Surrogate-model predictions

Formula; Method; Remark; W_sep [J m⁻²]
I41/amd YSi2(001) on P213 RuSi(110); ML-estimated r2SCAN+rVV10; this method failed a lab check: work of separation; 2.93